1. Ba<sub>4</sub>Ta<sub>2</sub>O<sub>9</sub> (barium tantalum oxide) (P6<sub>3</sub>/m, #176), Zr<sub>Ta</sub>: ML-HSE06 hybrid DFT (remark: further charges may be stable) transition level above valence band (0/-1) 1.1 eV
2. Fe6BeGa (P-6m2): ML-r2SCAN meta-GGA shear modulus 61 GPa
3. LiFeGe (lithium iron germanide) (F-43m, #216): ML-r2SCAN meta-GGA formation energy 0.0 eV/atom
4. NiSc/ZrO<sub>2</sub> interface: ML-r2SCAN meta-GGA (remark: a learned potential made the glass; this method failed a lab check) effective work function 3.6 eV
5. Br3 H7 O2 Si13 (P-1, #2): ML-r²SCAN+rVV10 electron effective mass 1.2 m_e
6. Ga4 In4 La3 Pt10 Sc2 (I4<sub>1</sub>/a, #88): ML-r2SCAN meta-GGA bulk modulus 124 GPa
7. La<sub>0.5</sub>Y<sub>0.5</sub>Al<sub>0.5</sub>In<sub>0.5</sub>O<sub>3</sub>/AgNbO<sub>3</sub> heterojunction (substrate: SrTiO<sub>3</sub>(001)): an ML model of a dielectric-dependent hybrid + spin-orbit coupling (remark: this method failed a lab check) electron barrier from the first layer into the second -3.2 eV
8. CuInO<sub>2</sub> (copper indium oxide) (P6<sub>3</sub>/mmc, #194), (10-10) face, from the bulk band edges: ML-HSE06 hybrid DFT ionization potential 5.8 eV
9. Ge1 I2 (Fd-3m, #227): ML-r2SCAN meta-GGA formation energy -0.3 eV/atom
10. SiGe<sub>3</sub>–In<sub>2</sub>O<sub>3</sub> interface: ML-r²SCAN with hybrid band edges (remark: a learned potential made the glass; this method failed a lab check) electron barrier -1.2 eV
11. TlTmS<sub>2</sub> (thallium thulium sulfide) (R-3m, #166): ML-r2SCAN meta-GGA electron effective mass 0.9 m_e
12. SrCa3Ti3VAs8 (Pmm2): ML-r2SCAN meta-GGA estimated band gap 0.0 eV